Neural-network predictions for possibly hypothetical materials (not calculations).

Ag<sub>2</sub>HgSiO<sub>4</sub> (I-42m) by ML-r²SCAN => max. thickness-mode k² 1.78 %
TeSnS (Pca21) by ML-r²SCAN => max. thickness-mode k² 5.48 %
Bi<sub>2</sub>MgTiO<sub>6</sub> (R3) by ML-r²SCAN => max. thickness-mode k² 40.58 %
Tl3VO4 (Imm2) by ML-r²SCAN => max. thickness-mode k² 4.73 %
NiSb<sub>2</sub>O<sub>6</sub> (P321) by ML-r²SCAN+U and HSE06 => max. thickness-mode k² 0.00 %
Li2SnSiTe4 (Pmn21) by ML-r²SCAN => max. thickness-mode k² 1.37 %
Ag<sub>2</sub>CrAlTe<sub>2</sub>Se<sub>2</sub> (C2) by ML-r²SCAN+rVV10 and r²SCAN => max. thickness-mode k² 0.47 %
KCl (P6<sub>3</sub>mc) by ML-r²SCAN => max. thickness-mode k² 9.65 %
CaCdSi<sub>2</sub>P<sub>4</sub> (I-4) by ML-r²SCAN => max. thickness-mode k² 2.97 %
La<sub>5</sub>Y<sub>3</sub>O<sub>12</sub> (I2<sub>1</sub>2<sub>1</sub>2<sub>1</sub>) by ML-r²SCAN => max. thickness-mode k² 0.00 %
LiNO2 (Fdd2, No. 43) by ML-r²SCAN => max. thickness-mode k² 1.22 %
ZnCdSi2P4 (I-4) by ML-r²SCAN => max. thickness-mode k² 0.01 %
BaLaAl<sub>3</sub>O<sub>7</sub> (P2<sub>1</sub>) by ML-r²SCAN => max. thickness-mode k² 2.76 %
Li18Ta17TcO36 (P3m1) by ML-r²SCAN => max. thickness-mode k² 0.37 %
TaNb3Ga4O16 (P3c1) by ML-r²SCAN => max. thickness-mode k² 1.44 %
CaZnGe<sub>2</sub>P<sub>4</sub> (I-4) by ML-r²SCAN => max. thickness-mode k² 2.44 %